Approximate values from a learned model for materials that may not exist:

At the ML-r2SCAN level, non-crystalline Y-Si-La-O-N (cation ratio Y:Si:La = 45:36:19, N/(N+O) = 0.29) (remark: a learned potential made the glass) shows a predicted band gap including tail states of 3.20 eV.
At the ML-HSE06 level, amorphous Si55Mg33Ti12 oxynitride with 22% N (remark: a learned potential made the glass) shows a predicted band gap including tail states of 3.50 eV.
At the ML-r2SCAN level, non-crystalline SiTaScO<sub>x</sub> (Si:Ta:Sc = 59:38:3) (remark: a learned potential made the glass) shows a predicted band gap including tail states of 4.01 eV.
At the ML-r2SCAN level, non-crystalline Ga-Ta-O-N (cation ratio Ga:Ta = 93:7, N/(N+O) = 0.25) (remark: a learned potential made the glass) shows a predicted band gap including tail states of 2.56 eV.
According to ML-r2SCAN, non-crystalline Ta-Sr-Si-Sc-O-N (cation ratio Ta:Sr:Si:Sc = 53:27:14:6, N/(N+O) = 0.29) (remark: a learned potential made the glass) has a predicted band gap including tail states of 2.87 eV.
At the ML-HSE06 level, non-crystalline Ga–Al–Se–S (27 at.% Ga, 8 at.% Al, 41 at.% Se and 24 at.% S) (remark: a learned potential made the glass) shows a predicted electronic gap not counting tail states of 2.64 eV.
According to ML-HSE06, amorphous Si69La17Sc14 oxynitride with 36% N (remark: a learned potential made the glass) has a predicted band gap including tail states of 4.33 eV.
According to ML-HSE06, amorphous Ge39Si19Se42 (remark: a learned potential made the glass) has a predicted electronic gap not counting tail states of 1.79 eV.
At the ML-r2SCAN+D3 level, non-crystalline Ge–As–Te–Se (38 at.% Ge, 19 at.% As, 30 at.% Te and 13 at.% Se) (remark: a learned potential made the glass) shows a predicted electronic gap not counting tail states of 1.09 eV.
According to ML-HSE06, non-crystalline SiLaO<sub>x</sub> (Si:La = 78:22) (remark: a learned potential made the glass) has a predicted band gap including tail states of 5.83 eV.
According to ML-r2SCAN, amorphous Si81La19 oxide (remark: a learned potential made the glass) has a predicted band gap including tail states of 4.54 eV.
At the ML-r2SCAN level, non-crystalline Si-Al-O-N (cation ratio Si:Al = 62:38, N/(N+O) = 0.23) (remark: a learned potential made the glass) shows a predicted band gap including tail states of 3.78 eV.
According to ML-r2SCAN, non-crystalline SiMgTaTiO<sub>x</sub> (Si:Mg:Ta:Ti = 45:42:7:6) (remark: a learned potential made the glass) has a predicted band gap including tail states of 3.43 eV.
According to ML-HSE06, amorphous Si63Al32Ti5 oxynitride with 40% N (remark: a learned potential made the glass) has a predicted band gap including tail states of 3.39 eV.
At the ML-HSE06 level, non-crystalline LaSiAlScO<sub>x</sub> (La:Si:Al:Sc = 38:27:23:12) (remark: a learned potential made the glass) shows a predicted band gap including tail states of 5.55 eV.
At the ML-HSE06 level, non-crystalline Ge–As–Se (11 at.% Ge, 20 at.% As and 69 at.% Se) (remark: a learned potential made the glass) shows a predicted electronic gap not counting tail states of 2.32 eV.
At the ML-r2SCAN level, amorphous Mg50Sb50 oxide (remark: a learned potential made the glass) shows a predicted band gap including tail states of 2.88 eV.
According to ML-HSE06, non-crystalline Si-Ta-O-N (cation ratio Si:Ta = 83:17, N/(N+O) = 0.1) (remark: a learned potential made the glass) has a predicted band gap including tail states of 4.00 eV.
According to ML-r2SCAN, amorphous La41Y36Mg18Ti5 oxide (remark: a learned potential made the glass) has a predicted band gap including tail states of 3.70 eV.
At the ML-HSE06 level, non-crystalline Si-Ti-Sc-O-N (cation ratio Si:Ti:Sc = 50:43:7, N/(N+O) = 0.35) (remark: a learned potential made the glass) shows a predicted band gap including tail states of 2.99 eV.
According to ML-HSE06, non-crystalline Si-Sr-Al-O-N (cation ratio Si:Sr:Al = 48:46:6, N/(N+O) = 0.09) (remark: a learned potential made the glass) has a predicted band gap including tail states of 4.54 eV.
At the ML-r2SCAN level, non-crystalline SiYTaO<sub>x</sub> (Si:Y:Ta = 45:45:10) (remark: a learned potential made the glass) shows a predicted band gap including tail states of 4.30 eV.
At the ML-HSE06 level, amorphous Si76Al19Y5 oxynitride with 31% N (remark: a learned potential made the glass) shows a predicted band gap including tail states of 4.67 eV.
According to ML-r2SCAN, non-crystalline Si-Sc-O-N (cation ratio Si:Sc = 72:28, N/(N+O) = 0.11) (remark: a learned potential made the glass) has a predicted band gap including tail states of 3.60 eV.